Machine-learning estimates, not calculations

Crystal & Case & Functional & Binding energy (positive if they attract) (v_O(0) + Cu_i(+1) → v_O–Cu_i(+1)) [eV] \\
\hline
monoclinic HfO2 & nearest-neighbour pair of one Cu atom in an interstitial position and a vacancy on the O sublattice & surrogate HSE06 & 1.59 \\